Output of a DFT surrogate for known or invented materials (not simulated directly):

- tetragonal InCu2BS4 (space group I-4), Cu-on-In antisite defect: ML-hybrid DFT (HSE06) (remark: further charges may be stable) E(0/-) - E_VBM 0.43 eV
- orthorhombic Cs2Te3 (space group Cmc21), substitutional Sb impurity at the Te site: ML-r²SCAN+rVV10 with HSE06 band edges (remark: further charges may be stable) E(0/-) - E_VBM 1.09 eV
- orthorhombic ReHgNaO4 (space group Cmcm), substitutional Li impurity at the Hg site: ML-DD-RSH-CAM (remark: further charges may be stable) E(0/-) - E_VBM 3.06 eV
- orthorhombic Ni3O5H4 (space group Pnma), substitutional P impurity at the O site: ML-hybrid DFT (HSE06) (remark: further charges may be stable) E(0/-) - E_VBM 1.95 eV
- monoclinic SnZnSbAs (space group Cc), substitutional Ga impurity at the Sn site: ML-hybrid DFT (HSE06) (remark: further charges may be stable) E(0/-) - E_VBM 0.00 eV
- cubic AlAs (space group F-43m), substitutional N impurity at the As site: ML-r²SCAN with HSE06 band edges (remark: further charges may be stable) E(0/-) - E_VBM 2.00 eV
- orthorhombic V2O5 (space group P212121), native O interstitial: ML-hybrid DFT (HSE06) (remark: further charges may be stable) E(0/-) - E_VBM 2.39 eV
- SrYF5 (space group C2/c), O on F's site: ML-r²SCAN with HSE06 band edges (remark: further charges may be stable) E(0/-) - E_VBM 3.99 eV
- SrAlSiN3 (space group Cc), Sr on N's site: ML-hybrid DFT (HSE06) (remark: further charges may be stable) E(0/-) - E_VBM 3.43 eV
- triclinic GaLu5S9 (space group P-1), substitutional Mg impurity at the Lu site: ML-r²SCAN with HSE06 band edges (remark: further charges may be stable) E(0/-) - E_VBM 0.45 eV
- β-NaBH4 (space group P42/nmc), native B interstitial: ML-r²SCAN with HSE06 band edges (remark: further charges may be stable) E(0/-) - E_VBM 5.73 eV
- trigonal ordered Ba0.5Sr0.5ZnOSe (space group P3m1), substitutional Li impurity at the Sr site: ML-DD-RSH-CAM (remark: further charges may be stable) E(0/-) - E_VBM 1.08 eV
- orthorhombic Mn2Sr3RaS6 (space group Ama2), Ra-on-Mn antisite defect: ML-r²SCAN with HSE06 band edges (remark: further charges may be stable) E(0/-) - E_VBM 3.12 eV
- CuInW2O8 (space group C2/c), N on O's site: ML-hybrid DFT (HSE06) (remark: further charges may be stable) E(0/-) - E_VBM 0.32 eV
- tetragonal MgAg2GeO4 (space group I-4), substitutional Ir impurity at the O site: ML-DD-RSH-CAM (remark: further charges may be stable) E(0/-) - E_VBM 2.94 eV
- monoclinic NbSr2N3 (space group C2/c), substitutional O impurity at the N site: ML-hybrid DFT (HSE06) (remark: further charges may be stable) E(0/-) - E_VBM 3.04 eV
- orthorhombic BiLuO3 (space group Pnma), substitutional N impurity at the O site: ML-r²SCAN with HSE06 band edges (remark: further charges may be stable) E(0/-) - E_VBM 0.93 eV
- orthorhombic MgSr2As2 (space group Cmc21), substitutional Fe impurity at the Mg site: ML-r²SCAN+rVV10 with HSE06 band edges (remark: further charges may be stable) E(0/-) - E_VBM 1.51 eV
- tetragonal ordered Hf0.25Zr0.75O2 (space group I-42m), substitutional Nb impurity at the Zr site: ML-hybrid DFT (HSE06) (remark: further charges may be stable) E(0/-) - E_VBM 4.43 eV
- NiHf2O5 (space group Cmcm), O vacancy: ML-hybrid DFT (HSE06) (remark: further charges may be stable) E(0/-) - E_VBM 4.20 eV
- rhombohedral ordered ZnSe0.75S0.25 (space group R3m), substitutional Au impurity at the Zn site: ML-hybrid DFT (HSE06) (remark: further charges may be stable) E(0/-) - E_VBM 0.78 eV
- Nb2Se9 (space group P-1), N on Se's site: ML-r²SCAN+rVV10 with HSE06 band edges (remark: further charges may be stable) E(0/-) - E_VBM 0.99 eV
- monoclinic SrSiN2 (space group P21/c), substitutional Al impurity at the Si site: ML-r²SCAN with HSE06 band edges (remark: further charges may be stable) E(0/-) - E_VBM 0.55 eV
- tetragonal In2S3 (space group I41/amd), In monovacancy: ML-r²SCAN+rVV10 with HSE06 band edges (remark: further charges may be stable) E(0/-) - E_VBM 1.05 eV
- rhombohedral ordered AgAlTe1.5S0.5 (space group R-3m), S-on-Al antisite defect: ML-r²SCAN+rVV10 with HSE06 band edges (remark: further charges may be stable) E(0/-) - E_VBM 0.39 eV
- tetragonal AlHg2CuP4 (space group I-4), substitutional Ge impurity at the P site: ML-r²SCAN+rVV10 with HSE06 band edges (remark: further charges may be stable) E(0/-) - E_VBM 0.10 eV
- tetragonal ordered BeTe0.5Se0.5 (space group I-42d), substitutional Li impurity at the Be site: ML-hybrid DFT (HSE06) (remark: further charges may be stable) E(0/-) - E_VBM 0.33 eV
- monoclinic Be5Zn2O7 (space group C2), Zn monovacancy: ML-DD-RSH-CAM (remark: further charges may be stable) E(0/-) - E_VBM 2.48 eV
- cubic Bi4Au3Y3 (space group I-43d), interstitial H atom: ML-r²SCAN+rVV10 with HSE06 band edges (remark: further charges may be stable) E(0/-) - E_VBM 0.64 eV
- BeO (space group P42/mnm), Cl on O's site: ML-hybrid DFT (HSE06) (remark: further charges may be stable) E(0/-) - E_VBM 7.86 eV
- tetragonal Zn2SiSe4 (space group I-4), substitutional N impurity at the Se site: ML-hybrid DFT (HSE06) (remark: further charges may be stable) E(0/-) - E_VBM 0.55 eV
- monoclinic PdNiMgO4 (space group P2/m), Mg-on-Pd antisite defect: ML-hybrid DFT (HSE06) (remark: further charges may be stable) E(0/-) - E_VBM 0.42 eV